Estimates, from a fitted model

For each compound: ML-estimated Debye temperature [kelvins]; ML-estimated atomic volume [Å³ per atom]; ML-estimated polycrystalline bulk modulus [GPa]; ML-estimated shear modulus [GPa]; ML-estimated formation enthalpy [eV/atom]
CsDyGa6S11: 256, 23.9, 37.3, 19.9, -1.21
Ti0.8Nb0.2Co2Ge: 418, 12.66, 190, 85, -0.54
As1.3EuFe2P0.7: 268, 17.69, 48.2, 41.7, -0.77
TaSb: 300, 20.5, 138, 74, -0.24
LaAg0.2Cu1.05As2: 286, 20.8, 87, 40.8, -0.86
SrRu2Sn2: 235, 22.2, 87, 37.5, -0.33
Ag(PdSe)2: 189, 18.69, 92, 22.1, -0.27
GdNi1.84Fe1.16: 267, 15.45, 110, 39.0, -0.27
ZnCrBO4: 636, 9.44, 183, 89, -2.37
Ti0.9Ni0.1B1.97: 1090, 8.50, 237, 223, -0.98
EuAlNi: 254, 20.0, 66, 33.1, -0.45
SrMn2Bi2: 185, 29.5, 37.1, 21.1, -0.38
Yb2ScInSi2: 280, 21.7, 76, 44.0, -0.71
YbC (space group Cmcm): 272, 16.09, 96, 43.1, -0.39
La3As4Au4: 219, 22.4, 85, 36.1, -0.90
CsSn2As2: 178, 31.9, 28.7, 16.3, -0.39
Ni0.86Mn0.14S2: 401, 16.09, 83, 49.1, -0.46
Zn0.7Hf0.3CoSb: 326, 17.47, 118, 59, -0.33
Si4Ir2O (space group Fd-3m): 358, 14.16, 204, 86, -0.85
Ca2Sc2O5: 568, 13.01, 130, 69, -3.64
Lu2PtGa8: 276, 17.98, 92, 44.6, -0.54
Fe2Ag0.5Au0.5: 284, 13.93, 133, 49.9, 0.13
MgPSeO: 285, 19.91, 34.0, 20.4, -1.50
V0.99Li0.01: 386, 13.82, 158, 42.7, -0.04
Pt0.986La0.014: 232, 15.39, 278, 61, -0.02
CeCrSi3: 370, 16.92, 104, 71, -0.57
Ho5S7: 283, 21.9, 87, 38.8, -2.35
Ti3Pd0.63Au0.37: 352, 16.35, 142, 61, -0.38
BrRe2SiC: 249, 16.61, 85, 49.5, -0.26
Na2Ni3As3 (space group P-6m2): 240, 17.48, 49.5, 22.7, -0.39
GeIrSe: 365, 17.69, 155, 93, -0.49
SnTiCoNi: 337, 14.06, 160, 58, -0.42